Machine-learning estimates, not calculations

Compound & Method & Remark & Result \\
\hline
Zr$_5$Ge$_3$(10-10)/GaF$_3$(10-14) stack & ML-r²SCAN+rVV10 & this method failed a lab check: work of separation & ideal work of separation (W$_{sep}$) 2.76 J/m^2 \\
CuAu$_3$(111)/Pd$_3$Sn(111) stack & ML-r²SCAN+rVV10 & - & ideal work of separation (W$_{sep}$) 2.72 J/m^2 \\
β-Co(100)/Co$_2$MnGa(111) stack & ML-r²SCAN+rVV10 & - & ideal work of separation (W$_{sep}$) 4.94 J/m^2 \\
P63/mmc Zn(0001) on Pnma GdAlO3(110) & ML-r²SCAN+rVV10 & this method failed a lab check: work of separation & ideal work of separation (W$_{sep}$) 0.76 J/m^2 \\
Pnma YCrO3(001) on F-43m AlSb(110) & ML-r²SCAN+rVV10 & - & ideal work of separation (W$_{sep}$) 1.26 J/m^2 \\
Ir$_3$Ge$_7$(100)/Cu$_2$SnTe$_3$(010) stack & ML-r²SCAN+rVV10 & - & ideal work of separation (W$_{sep}$) 1.02 J/m^2 \\
Ag(001) on MgB-ended MgB2(10−14) (aluminium diboride structure) & ML-r²SCAN+rVV10 & this method has passed no lab check, and failed one on pairs that react & separation work 1.99 J/m^2 \\
Pb(001)/Li$_2$O(111) stack & ML-r²SCAN+rVV10 & this method failed a lab check: a work of adhesion's change between two substrates & separation work 0.34 J/m^2 \\
Sc$_5$Si$_3$(10-10)/orthorhombic CaSnO$_3$(001) stack & ML-r²SCAN+rVV10 & this method failed a lab check: work of separation & ideal work of separation (W$_{sep}$) 4.37 J/m^2 \\
Ba$_2$SnO$_4$(001)/hexagonal CuAlO$_2$(10-10) stack & ML-r²SCAN+rVV10 & - & ideal work of separation (W$_{sep}$) 0.49 J/m^2 \\
FeAl$_3$Si$_2$(100)/CrO$_2$(110) stack & ML-r²SCAN+rVV10 & - & ideal work of separation (W$_{sep}$) 2.29 J/m^2 \\
Pt$_2$Ge$_3$(201)/LaBi(100) stack & ML-r²SCAN+rVV10 & - & ideal work of separation (W$_{sep}$) 1.38 J/m^2 \\
TmTl(110)/LaSF(001) stack & ML-r²SCAN+rVV10 & this method failed a lab check: work of separation & ideal work of separation (W$_{sep}$) 1.28 J/m^2 \\
In(110)/SiGe(110) stack & ML-r²SCAN+rVV10 & this method failed a lab check: work of separation & ideal work of separation (W$_{sep}$) 1.53 J/m^2 \\
NiSb$_2$(010)/MnIr(110) stack & ML-r²SCAN+rVV10 & - & ideal work of separation (W$_{sep}$) 2.63 J/m^2 \\
ZnSe(110)/NaInSe$_2$(10-14) stack & ML-r²SCAN+rVV10 & - & ideal work of separation (W$_{sep}$) 0.45 J/m^2 \\
YB$_{12}$(110)/HfSi$_2$(010) stack & ML-r²SCAN+rVV10 & - & ideal work of separation (W$_{sep}$) 3.52 J/m^2 \\
Fm-3m Th(100) on P-31c Ti3O(0001) & ML-r²SCAN+rVV10 & - & ideal work of separation (W$_{sep}$) 3.04 J/m^2 \\
YNi$_2$(100)/LaCuO$_3$(01-12) stack & ML-r²SCAN+rVV10 & - & ideal work of separation (W$_{sep}$) 6.24 J/m^2 \\
CrSb(0001)/Ac(111) stack & ML-r²SCAN+rVV10 & - & ideal work of separation (W$_{sep}$) 2.16 J/m^2 \\
LaMg$_2$(110)/PtCoO$_2$(01-12) stack & ML-r²SCAN+rVV10 & - & ideal work of separation (W$_{sep}$) 3.11 J/m^2 \\
RuO$_2$(110)/Pa(101) stack & ML-r²SCAN+rVV10 & - & ideal work of separation (W$_{sep}$) 7.35 J/m^2 \\
P4/mmm CoPt(101) on Fm-3m Ag(111) & ML-r²SCAN+rVV10 & - & ideal work of separation (W$_{sep}$) 2.67 J/m^2 \\
Bi(0001) on Nb2O5(110) (B-type pentoxide structure) & ML-r²SCAN+rVV10 & this method failed a lab check: a work of adhesion's change between two substrates & separation work 0.4 J/m^2 \\
V(110)/AlN(10−10) stack & ML-r²SCAN+rVV10 & this method failed its lab check & separation work 3.11 J/m^2 \\
RuO$_2$(110)/CuPN$_2$(101) stack & ML-r²SCAN+rVV10 & this method failed a lab check: work of separation & ideal work of separation (W$_{sep}$) 1.22 J/m^2 \\
P63/mmc NbSe2(0001) on Pbcm TlF(001) & ML-r²SCAN+rVV10 & this method failed a lab check: work of separation & ideal work of separation (W$_{sep}$) 0.37 J/m^2 \\
V$_3$B$_4$(001)/Ba$_3$As$_2$O$_8$(0001) stack & ML-r²SCAN+rVV10 & this method failed a lab check: work of separation & ideal work of separation (W$_{sep}$) 0.65 J/m^2 \\
Pm-3m PbTiO3(100) on P-3m1 Sm2O2Se(01-11) & ML-r²SCAN+rVV10 & - & ideal work of separation (W$_{sep}$) 1.43 J/m^2 \\
Pt$_3$Ge(101)/PtSe$_2$(0001) stack & ML-r²SCAN+rVV10 & - & ideal work of separation (W$_{sep}$) 1.16 J/m^2 \\
Cu(111)/GaO$_2$H(100) stack & ML-r²SCAN+rVV10 & this method failed a lab check: work of separation & ideal work of separation (W$_{sep}$) 0.62 J/m^2 \\
Pt$_2$Si$_3$(0001)/Ti$_3$AlC$_2$(0001) stack & ML-r²SCAN+rVV10 & - & ideal work of separation (W$_{sep}$) 4.2 J/m^2 \\